Please note that all values here are machine-learned estimates of the indicated method's results, not actual calculations or measurements. Some random noise has been added.

When a defect pair in Sc2O3 (Ia-3) with substitutional In on the Sc site next to one Sb atom in place of a host O atom is treated with estimated HSE06, the neutral-state binding energy is about 0.3 eV.
Note that the estimated HSE06 complex binding energy (sum of the two neutral formation energies minus that of the neutral pair) for the Hf_Al substitutional defect with an extra Ta atom between lattice sites as its nearest neighbour in AlAs is 1.4 eV.
Result for one Mn atom in an interstitial position adjacent to Bi substituting for Al in AlN (P63mc), estimated HSE06 level, pair dissociation energy (energy needed to split the neutral pair into isolated neutral defects): 0.6 eV.
The estimated HSE06 prediction for the pair binding strength (energy by which the neutral pair lies below its separate neutral constituents) of Se on the N sublattice next to the V_Al defect in wurtzite AlN is about 6.2 eV.
Within estimated HSE06, the neutral complex binding energy for the nearest-neighbour pair of C on the O sublattice and Li at a site normally held by Ga in β-Ga2O3 comes to 2.2 eV.
